README: all listed values are machine-learned estimates of what the stated method would give and should not be cited as calculations or measurements. Some random noise has been added.

With the ML-predicted HSE functional, the total cluster binding energy for the vacancy-dopant cluster NZn3V in silicon-I (remark: all defects neutral) works out to 7.32 eV.
We report the ML-predicted r²SCAN relaxed work of separation (cost per unit area of detaching the film, with the impurity on the more favourable face) for the tin(100)-on-lanthanum gallate (120) interface carrying sulfur at 0.50 monolayer coverage (remark: not checked against measurements) as 0.5 J m⁻².
Q: What is the ML-predicted HSE E_bind (neutral defects, positive if bound) for Ru on Si's site next to Zr on Ge's site in zinc-blende SiGe (F-43m, an ordered alloy)? A: about 1.2 eV.
For Al3Sc(111) on 4H-type silicon carbide (11-20) with carbon at 8.4 atoms per nm² where the two meet (remark: not checked against measurements), ML-predicted r²SCAN gives the relaxed separation energy per unit area as 2.61 J m⁻².
As for B at the Cu position adjacent to a native Cu interstitial in cuprite Cu2O, the binding energy of the complex (neutral defects, energy cost of separating the pair) with ML-predicted HSE comes out at about 1.8 eV.
Estimated bulk-to-interface transfer energy (dopant energy at the best interface site minus that in the semiconductor) for tungsten on germanium(110) with boron substituting for Ge at the interface (remark: an idealized interface) (ML-predicted r²SCAN): -0.6 eV.
When the (Ru(i) + Bi(O)) complex in antiferrodistortive strontium titanate is treated with ML-predicted HSE, the binding energy (positive if they attract) (between neutral defects) is about 2.5 eV.
Within the ML-predicted r²SCAN+rVV10 approximation, the relaxed adhesion energy (work per area to split the interface, minimized over which surface keeps the impurity) for niobium(110) in contact with YB-terminated yttrium diboride (11-21) across an interface containing 2.1e14 magnesium atoms per square centimetre (remark: this method has passed no lab check, and failed one on pairs that react) takes the value about 2.9 J m⁻².
For the vacancy–Te complex (V$_{\mathrm{Al}}$–Te$_{\mathrm{As}}$) in zinc blende AlAs, we find the ML-predicted HSE pairing energy (neutral defects, isolated defects minus complex) to be about 2.80 eV.
For reference, the ML-predicted HSE binding energy (positive if they attract) (between neutral defects) for a niobium interstitial complexed with vanadium at a substitutional site in α-Ge is 2.4 eV.
For a system consisting of the vacancy-dopant cluster As2V in diamond-cubic germanium (Fd-3m, no. 227) after capturing interstitial chromium, the ML-predicted HSE interstitial detachment energy (cost of moving the added interstitial far from the cluster, all species neutral) is about 2.9 eV.
ML-predicted HSE | the (V_{P} + Fe_{In}) complex in zinc-blende indium(III) phosphide | association energy (positive means attraction) for neutral pair from neutral constituents | 0.5 eV
System: copper(001) on Sr-terminated strontium molybdate(IV) (001) with 2.5 boron atoms per square nanometre where the two meet (remark: not checked against measurements); functional: ML-predicted r²SCAN; work of separation after relaxation: 1.6 J m⁻².
The value we adopt for the ML-predicted HSE binding energy E_b for neutral defects (> 0 is attractive) of a N–vacancy defect pair (N_O–V_Cu) in cuprite (Cu₂O) is -0.47 eV.
System: the molybdenum(110)/dimolybdenum nitride (001) junction incorporating titanium at 0.12 monolayer coverage (remark: this method has passed no lab check, and failed one on pairs that react); functional: ML-predicted r²SCAN+rVV10; impurity-modified work of separation: 4.0 J m⁻².
For the energy of segregation (dopant at the optimal interface site minus dopant in the semiconductor) of a substitutional sulfur atom where alumina meets Si3Ge(001) (remark: an idealized interface; a learned potential made the glass), ML-predicted r²SCAN yields -1.5 eV.
In the ML-predicted r²SCAN description of the Ca5Ge3/silicon(100) interface with the W_i defect (remark: an idealized interface), the segregation energy (best interface site versus semiconductor bulk, negative values favour pile-up) is -1.8 eV.
